Estimated by a model fitted to DFT

C11b TaNi2(110) on a CrB-type TaB(010) substrate | ML-estimated r2SCAN+rVV10 | work per unit area to separate the interface into two free surfaces: 5.55 J m-2
bcc Cr(110) on a rhombohedral Sb2Te2Se(0001) substrate | ML-estimated r2SCAN+rVV10 (remark: this method failed a lab check: work of separation) | work per unit area to separate the interface into two free surfaces: 1.51 J m-2
hexagonal HfB2(11-20) on an orthorhombic PtSi(011) substrate | ML-estimated r2SCAN+rVV10 | work per unit area to separate the interface into two free surfaces: 3.88 J m-2
hexagonal Sr(10-11) on a monoclinic TiS3(001) substrate | ML-estimated r2SCAN+rVV10 (remark: this method failed a lab check: work of separation) | work per unit area to separate the interface into two free surfaces: 2.12 J m-2